ML estimates.

Formula, Space group, Functional, Remark, Highest phonon wavenumber at q = 0 (without LO–TO splitting) [1/cm]
orthorhombic strontium indium phosphide (SrInP), "Pnma, #62", ML-r2SCAN+rVV10, without LO-TO splitting, 295
tetragonal cobalt chromium oxide (CoCr₂O₄), "I4₁/amd, #141", ML-r2SCAN+U, without LO-TO splitting, 677
tetragonal sodium gadolinium fluoride (NaGdF₄), "I4₁/amd, #141", ML-r²SCAN, without LO-TO splitting, 441
Bi3Al5S12, Ia-3d, ML-r²SCAN, without LO-TO splitting, 493
tetragonal Zn₅SeS₄, "I4̄m2, #119", ML-r2SCAN+rVV10, without LO-TO splitting, 335
La6Sb2Se3S3, Cm, ML-HSEsol, without LO-TO splitting, 247
rhombohedral calcium magnesium tantalum fluoride (Ca₃Mg₂Ta₅F₃₅), "R32, #155", ML-r²SCAN, without LO-TO splitting, 714
monoclinic barium vanadium fluoride (BaV₂F₁₂), "C2, #5", ML-r2SCAN+rVV10, without LO-TO splitting, 769
tetragonal BaSrSb₄O₁₂, "P4̄2c, #112", ML-r2SCANh, without LO-TO splitting, 821
triclinic AuPS₄, "P1̄, #2", ML-r2SCAN+rVV10, without LO-TO splitting, 607
triclinic ZnGa₂Te₃Se, "P1, #1", ML-r²SCAN, without LO-TO splitting, 232
cubic intermetallic LiNiCa₂, "Fm3̄m, #225", ML-r²SCAN, without LO-TO splitting, 295